These calculated values have been blurred a little, so none is exact

sinoite (disilicon dinitride oxide), pair made of aluminum replacing silicon and an oxygen monovacancy (Al_{Si}–V_{O}) by approximate HSE06 -> binding energy (positive if they attract) (Al_Si(-1) + v_O(0) → Al_Si–v_O(-1)) 0.28 eV
4H-carborundum, pair made of a carbon-on-silicon antisite and phosphorus replacing silicon (C_{Si}–P_{Si}) by approximate HSE06 -> binding energy (positive if they attract) (Fermi level at the valence band's top) 0.45 eV
β-gallia [C2/m], pair made of carbon replacing oxygen and magnesium replacing gallium (C_{O}–Mg_{Ga}) by approximate HSE06 (remark: the host may rearrange around C_O–Mg_Ga(+1); the host may rearrange around C_O(+2)) -> binding energy (positive if they attract) (C_O(+2) + Mg_Ga(-1) → C_O–Mg_Ga(+1)) 1.09 eV
cubic diamond (carbon), pair made of substitutional arsenic and substitutional boron (As_{C}–B_{C}) by approximate HSE06 -> binding energy (positive if they attract) (Fermi level at mid-gap) 0.64 eV
wurtzite GaN [P63mc], Cd on Ga's site next to Zn on Ga's site by approximate HSE06 -> binding energy (positive if they attract) (between neutral defects) 0.47 eV
diamond cubic Si [Fd-3m], Ga on Si's site next to interstitial C by approximate HSE06 -> binding energy (positive if they attract) (Ga_Si(-1) + C_i(0) → Ga_Si–C_i(-1)) 0.18 eV
hafnium zirconate [Pc], pair made of scandium replacing hafnium and tantalum replacing hafnium (Sc_{Hf}–Ta_{Hf}), ordered alloy phase by approximate HSE06 -> binding energy (positive if they attract) (Sc_Hf(-1) + Ta_Hf(0) → Sc_Hf–Ta_Hf(-1)) -0.18 eV
diamond-cubic germanium, pair made of substitutional arsenic and the oxygen interstitial (As_{Ge}–O_{i}) by approximate HSE06 -> binding energy (positive if they attract) (As_Ge(+1) + O_i(0) → As_Ge–O_i(+1)) -0.24 eV